Estimated by a model fitted to DFT

## cuprous oxide (110)/Sr3SiO(100) interface
ML-r2SCAN+rVV10 results
work of separation: 2.46 J/m²

## ytterbium(110)/trigonal silicon nitride (10-10) interface
ML-r2SCAN+rVV10 results
remark: this method failed a lab check: work of separation
work of separation: 2.9 J/m²

## nickel subsulfide (01-12)/Zr5Te4(100) interface
ML-r2SCAN+rVV10 results
work of separation: 1.92 J/m²

## beryllium(0001)/CoGa(110) interface
ML-r2SCAN+rVV10 results
work of separation: 3.53 J/m²

## ZrIr3(100)/lanthanum oxysulfide (01-11) interface
ML-r2SCAN+rVV10 results
remark: this method failed a lab check: work of separation
work of separation: 1.77 J/m²

## PtSn(10-11)/dititanium carbide (100) interface
ML-r2SCAN+rVV10 results
work of separation: 3.16 J/m²

## AuSn(0001)/tetragonal yttrium disilicide (101) interface
ML-r2SCAN+rVV10 results
work of separation: 2.26 J/m²

## Cmcm YGe3(001) on Cmc21 Rb2Se3(110)
ML-r2SCAN+rVV10 results
remark: this method failed a lab check: work of separation
work of separation: 0.79 J/m²

## P63/mmc Ru(10-10) on Im-3m Mo(100)
ML-r2SCAN+rVV10 results
work of separation: 5.64 J/m²

## SmRh(110)/rhodium silicide (110) interface
ML-r2SCAN+rVV10 results
work of separation: 3.21 J/m²

## aluminum(110)/cesium hydride (100) interface
ML-r2SCAN+rVV10 results
remark: this method failed a lab check: work of separation
work of separation: 0.48 J/m²

## barium hexafluoronickelate(IV) (11-20)/tungsten diselenide (0001) interface
ML-r2SCAN+rVV10 results
work of separation: 0.36 J/m²